Compound & Symmetry & System & Method & Remark & Result \\
\hline
rhombohedral Co3 Ge3 Mg1 & R-3, #148 & - & ML-r2SCAN & - & predicted E_g 0.00 eV \\
orthorhombic Bi1 In1 O7 Y2 & C2221, #20 & - & ML-r2SCAN & without LO-TO splitting & top zone-centre optical mode 693 cm-1 \\
Fm-3m PbS(100) on F-43m CdTe(110), fit 2 & - & - & ML-r²SCAN+rVV10 with HSE06 band edges & - & VBM of PbS relative to CdTe 0.36 eV \\
monoclinic Cu1 Na1 O12 U2 V2 & P21, #4 & - & ML-r2SCAN & - & enthalpy of formation -2.70 eV atom⁻¹ \\
orthorhombic Al1 Ge1 O4 Rb1 & Pna21, #33 & - & ML-HSE06 with spin-orbit coupling & - & predicted E_g 5.80 eV \\
amorphous Si78Ba10B7Al5 oxide & - & - & ML-r²SCAN+rVV10 & a learned potential made the glass & elastic modulus 57 GPa \\
Os (0001) on HfC (001) & - & - & ML-r²SCAN+rVV10 & this method failed a lab check & reversible work per unit area to separate the interface into two free surfaces 3.48 J/m2 \\
hexagonal Ni1 W1 (0001) surface & P63/mmc, #194 & - & ML-RPBE & - & ΔE_C (RPBE) 1.55 eV \\
triclinic Fe1 H1 Li1 O5 Ta1 & P-1, #2 & - & ML-r²SCAN+U & - & G 61 GPa \\
Ti2Ga3 on N-terminated diamond(001) & - & - & ML-r²SCAN with HSE06 band edges & this method failed a lab check & electron Schottky barrier 3.38 eV \\
a-SiO2/a-HfO2 interface with Mo–V oxide interlayer (cation ratio 75:25) & - & - & ML-r2SCAN & a learned potential made the glass; this method failed a lab check; the HfO2 is largely crystalline & V_t shift -0.240 V \\
triclinic F4 K1 Rb2 Tl1 & P-1, #2 & - & ML-HSE06 & - & predicted E_g 5.24 eV \\
cubic ZrIr3 (110) on orthorhombic ZrGeTe4 (010) & - & - & ML-r²SCAN+rVV10 with HSE06 band edges & this method failed a lab check & electron Schottky barrier 0.30 eV \\
crystalline W3Ru gate electrode on a-HfSiO4, with 4.5 interfacial O atoms per nm² & - & - & ML-r2SCAN & a learned potential made the glass & unrelaxed W_ad 1.55 J/m2 \\
AlxGa1−xAs (x = 0.0625)–GaAs1−xSbx (x = 0.25) heterointerface on a (110) GaAs substrate & - & - & ML-HSE06 with spin–orbit coupling & this method failed a lab check & VBM of Al0.0625Ga0.9375As relative to GaAs0.75Sb0.25 -0.45 eV \\
molybdenum & - & dilute Zr dopant & ML-r2SCAN & - & heat of solution ΔH_sol from the pure element -0.18 eV \\